Surrogate-model predictions

When Pm-3m MgAg(110) on F-43m InP(110) is calculated with ML-predicted r²SCAN+rVV10 (remark: this method failed a lab check: work of separation), the work of separation W_sep is 1.38 J m⁻². We ran ML-predicted r²SCAN+rVV10 on cubic BaMoO₃ (110) on rhombohedral Ba₃V₂O₈ (011̄2) (remark: this method failed a lab check: work of separation) and found that its work of separation W_sep is 1.27 J m⁻². We ran ML-predicted r²SCAN+rVV10 on Im-3m Li(100) on Pm-3m ScAl3(110) and found that its work of separation W_sep is 1.67 J m⁻². We ran ML-predicted r²SCAN+rVV10 on Fd-3m LaRu2(111) on F-43m YPtSb(100) (remark: this method failed a lab check: work of separation) and found that its work of separation W_sep is 2.21 J m⁻². We ran ML-predicted r²SCAN+rVV10 on orthorhombic PtGe₂ (010) on cubic RhSi (100) and found that its work of separation W_sep is 2.01 J m⁻². We ran ML-predicted r²SCAN+rVV10 on cubic Ca (100) on cubic ScPt (111) and found that its work of separation W_sep is 2.4 J m⁻². When tetragonal IrO₂ (100) on tetragonal BaS₃ (100) is calculated with ML-predicted r²SCAN+rVV10 (remark: this method failed a lab check: work of separation), the work of separation W_sep is 1.56 J m⁻². When monoclinic InTaO₄ (110) on cubic CdF₂ (110) is calculated with ML-predicted r²SCAN+rVV10, the work of separation W_sep is 1.98 J m⁻². We ran ML-predicted r²SCAN+rVV10 on Ti (0001) deposited on CeO₂ (111) (fluorite type) (remark: this method failed a lab check: a work of adhesion's change between two substrates) and found that its work of separation W_sep is 3.89 J m⁻². We ran ML-predicted r²SCAN+rVV10 on Cmcm Pd3Te2(010) on P63/mmc Tl(10-11) and found that its work of separation W_sep is 1.38 J m⁻². We ran ML-predicted r²SCAN+rVV10 on SiC (110) (F4̄3m) on orthorhombic YF₃ (010) and found that its work of separation W_sep is 1.64 J m⁻². We ran ML-predicted r²SCAN+rVV10 on hexagonal YSi₂ (112̄0) on trigonal Co₂AlSi₂ (0001) and found that its work of separation W_sep is 2.45 J m⁻². We ran ML-predicted r²SCAN+rVV10 on R-3m PdCoO2(0001) on P-62m Pd2Si(0001) and found that its work of separation W_sep is 4.24 J m⁻². We ran ML-predicted r²SCAN+rVV10 on Pm-3m LaZn(110) on P63/mmc MnTe(10-12) (remark: this method failed a lab check: work of separation) and found that its work of separation W_sep is 1.36 J m⁻². We ran ML-predicted r²SCAN+rVV10 on cubic ThN (100) on tetragonal SnO₂ (100) (remark: this method failed a lab check: work of separation) and found that its work of separation W_sep is 3.8 J m⁻². When cubic Pt (110) on tetragonal NbPd₃ (112) is calculated with ML-predicted r²SCAN+rVV10, the work of separation W_sep is 4.37 J m⁻². We ran ML-predicted r²SCAN+rVV10 on hexagonal NiSb (101̄1) on monoclinic BiS₂ (101̄) (remark: this method failed a lab check: work of separation) and found that its work of separation W_sep is 1.56 J m⁻². We ran ML-predicted r²SCAN+rVV10 on cubic Co₂MnAl (100) on cubic TaIr₃ (111) and found that its work of separation W_sep is 5.02 J m⁻². We ran ML-predicted r²SCAN+rVV10 on hexagonal Sm (0001) on TiSi₂ (111) (Fddd) and found that its work of separation W_sep is 2.73 J m⁻². When cubic GeTe (100) on cubic ZrCoBi (100) is calculated with ML-predicted r²SCAN+rVV10, the work of separation W_sep is 1.96 J m⁻². When La (111) deposited on NiGe (111) (MnP type) is calculated with ML-predicted r²SCAN+rVV10 (remark: this method has passed no lab check, and failed one on pairs that react), the work of separation W_sep is 2.7 J m⁻². We ran ML-predicted r²SCAN+rVV10 on Ca(111) on MgGa2O4(001) (spinel structure) (remark: this method failed a lab check: a work of adhesion's change between two substrates) and found that its work of separation W_sep is 1.48 J m⁻². We ran ML-predicted r²SCAN+rVV10 on I4/mmm MoSi2(101) on Fm-3m Li3Sb(100) (remark: this method failed a lab check: work of separation) and found that its work of separation W_sep is 1.45 J m⁻². We ran ML-predicted r²SCAN+rVV10 on tetragonal TiGa₃ (001) on monoclinic HfS₃ (001) (remark: this method failed a lab check: work of separation) and found that its work of separation W_sep is 1.41 J m⁻².